Predictions of a model fitted to DFT for possibly hypothetical materials.

| Formula | Symmetry | Theory | Predicted E_gap [eV] |
|---|---|---|---|
| Fr5Ti4O6F9 | P63/mmc | ML-DFT-HSE06 | 4.7 |
| MnCrBr6 | C2/m, monoclinic | ML-DFT-HSE06 | 0.1 |
| Na2(O3)Ag | R-3m, rhombohedral | ML-DFT-HSE06 | 0.4 |
| Au2Ti2O7 | Fd-3m | ML-G0W0 with spin-orbit coupling | 1.9 |
| Sr2V4Cr4SiGe | P-4m2 | ML-DFT-HSE06 | 0.0 |
| La3InGa2N6 | Cc | ML-DFT-HSE06 | 2.8 |
| ZrSnCl6 | P-31c, trigonal | ML-DFT-HSE06 | 3.5 |
| TaGaSi3O10 | Pna21, orthorhombic | ML-DFT-HSE06 | 6.3 |
| MnC4H4O4·4H2O | P-1 | ML-DFT-HSE06 | 4.6 |
| KLiScCl5 | P42cm, tetragonal | ML-DFT-HSE06 | 5.2 |
| Ba3Ga2Ge4O14 | C2, monoclinic | ML-DFT-HSE06 | 4.9 |
| ZnAu2TiN4 | I-4 | ML-evGW0 | 1.2 |
| Ge2WO5 | P21/c, monoclinic | ML-DFT-HSE06 | 3.2 |
| SrEu5Ta5TeO21 | P-31c, trigonal | ML-DFT-HSE06 | 0.0 |
| GeW2O8 | P2/c | ML-DFT-HSE06 | 4.0 |
| BaCe2As4 | P31m, trigonal | ML-DFT-HSE06 | 0.6 |
| PtVO4 | Cmmm, orthorhombic | ML-DFT-HSE06 | 1.8 |
| Cs2Pt3US6 | Fmmm | ML-DFT-HSE06 | 2.1 |
| Pd4Sr5 | P1, triclinic | ML-DFT-HSE06 | 0.0 |
| TiWO4 | Cmmm | ML-DFT-HSE06 | 0.2 |
| Sc5Zn16Ge6Pd3Rh11 | P1, triclinic | ML-DFT-HSE06 | 0.0 |
| KAgCuSi4O10 | P-1, triclinic | ML-DFT-HSE06 | 3.9 |
| SrSO3 | Pnma | ML-DFT-HSE06 | 6.2 |
| Na3Yb(PO4)2 | C2/m | ML-DFT-HSE06 | 4.5 |